Formula, Space group, Theory, Mean imaginary part of the interband dielectric function from 800 to 2500 nm
NdRh2B2C, I4/mcm, ML-DFT (r2SCAN), 22.7
Ca3Y6ZrGaPt7, I4/mmm, ML-DFT (r2SCAN), 35.5
barium aluminum silicide (BaAl2Si2), Pnma, ML-DFT (r2SCAN), 5.4
neodymium hafnium scandium phosphide (NdHf2ScP4), Cmcm, ML-DFT (r2SCAN), 13.5
Ra2AgAs3Rh4O4, Cm, ML-r2SCAN+rVV10, 11.0
BaLaAl2Co4 intermetallic, Fm-3m, ML-DFT (r2SCAN), 31.2
Mn3SiAl, P63mc, ML-DFT (r2SCAN), 37.8
calcium magnesium copper silicide (Ca7MgCu8Si4), P-42c, ML-DFT (r2SCAN), 31.2
Y3Ta4NiPd4Rh4, Cmmm, ML-DFT (r2SCAN), 40.4
VTh2In intermetallic, R3m, ML-DFT (r2SCAN), 48.3
Zn2Pd4Pt2P, I4/mmm, ML-DFT (r2SCAN), 39.7
Mg8Cu2Ag intermetallic, C2/m, ML-DFT (r2SCAN), 47.2
Sc3Pt4Ge4, Immm, ML-DFT (r2SCAN), 16.9
Co3Au2Al4 intermetallic, P2/m, ML-DFT (r2SCAN), 27.0
Sc2Ru2B2C, C2/m, ML-DFT (r2SCAN), 23.4
YHg2 intermetallic, P6/mmm, ML-DFT (r2SCAN), 20.2
lanthanum iridium antimonide (La4Ir2Sb), Cmcm, ML-DFT (r2SCAN), 27.0
dibismuth tetroxide, P63/mcm, ML-DFT (r2SCAN), 2.3
yttrium rhodium iridium phosphide (Y2RhIr3P4), P-4m2, ML-DFT (r2SCAN), 22.6
titanium gallium arsenide (Ti5GaAs2), I4/mcm, ML-DFT (r2SCAN), 38.8
Zr2RhZn3 intermetallic, R-3m, ML-DFT (r2SCAN), 43.6
Y6AsTe2Se3, C2/m, ML-r2SCAN+rVV10, 22.6
SrY(BO3)2, R-3, ML-DFT (r2SCAN), 2.4
La3Y7Sn6Sb2Te3, R3m, ML-r2SCAN+rVV10, 12.9
YbPtIn, P-62m, ML-DFT (r2SCAN), 48.4
Sc15Al2In12NiIr3, I-4, ML-DFT (r2SCAN), 40.5
palladium scandium selenide (Pd7Sc2Se), I4/mmm, ML-DFT (r2SCAN), 27.5
nickel copper antimonide (NiCu3Sb2), Cmc21, ML-DFT (r2SCAN), 46.4
BaSc2ZnCuAgSn2, P4mm, ML-DFT (r2SCAN), 23.6
MgIr5Ga4 intermetallic, P4/mmm, ML-DFT (r2SCAN), 24.0
SrY2CSb, P4/mmm, ML-DFT (r2SCAN), 11.2
scandium copper silicide (ScCuSi2), P4/nmm, ML-DFT (r2SCAN), 34.5